Machine-learning estimates, not calculations

cubic Mo3Ge (111) on an InSe (0001) [P63/mmc] substrate | ML-predicted r2SCAN+rVV10 (remark: this method failed a lab check: work of separation) | work of separation per unit area: 1.9 J/m^2
cubic Ni (100) on a tetragonal Ba2ZrS4 (101) substrate | ML-predicted r2SCAN+rVV10 (remark: this method failed a lab check: work of separation) | work of separation per unit area: 1.4 J/m^2
orthorhombic Nb2C (100) on an orthorhombic BaGeO3 (001) substrate | ML-predicted r2SCAN+rVV10 (remark: this method failed a lab check: work of separation) | work of separation per unit area: 1.4 J/m^2
hexagonal ZrB2 (11-20) on an orthorhombic Pd7Se4 (010) substrate | ML-predicted r2SCAN+rVV10 | work of separation per unit area: 3.9 J/m^2
NiAl (110) bonded to YSi (111) | ML-predicted r2SCAN+rVV10 (remark: this method has passed no lab check, and failed one on pairs that react) | interface separation energy: 2.2 J/m^2
cubic Au (110) on a TiSi2 (001) [Fddd] substrate | ML-predicted r2SCAN+rVV10 | work of separation per unit area: 3 J/m^2
I4/mmm TaNi2(112) on Fm-3m ScSb(100) | ML-predicted r2SCAN+rVV10 | work of separation per unit area: 2.4 J/m^2
Fm-3m Co(111) on Fd-3m LaNi2(111) | ML-predicted r2SCAN+rVV10 | work of separation per unit area: 3 J/m^2